Compound  Space group  Functional  ΔE_f [eV/atom]
NaFeAgF5  I422  ML-r2SCAN+U  -2.36
Sr₆SbAs₂I₃  No. 12  ML-r2SCAN+rVV10  -1.66
Na₄Mg₈IrPd₂Pt₉  No. 160  ML-r²SCAN  -0.56
LaAu₂NiMg₂Al₃  No. 38  ML-r²SCAN  -0.59
Pb₁₅MnS₄₈  No. 1  ML-r2SCAN+rVV10  -0.24
Li2AcInSe4  I-42m  ML-r²SCAN  -1.52
Ba₁₂SrAg₆  No. 204  ML-r²SCAN  -0.14
Y₂Au₄Pt₃  No. 71  ML-r²SCAN  -0.77